Calculated results with some random noise added

Within approximate HSE06, an indium substitutional on hafnium next to an interstitial hydrogen atom in monoclinic HfO$_{2}$ is found to have a binding energy (positive if they attract) (In_Hf(0) + H_i(+1) → In_Hf–H_i(+1)) of 0.07 eV. A beryllium substitutional on silicon next to an interstitial fluorine atom in 4H-SiC was studied in approximate HSE06 (remark: Be_Si–F_i can rearrange into a lower defect), where its transition level above valence band (-1/-3) equals 2.63 eV.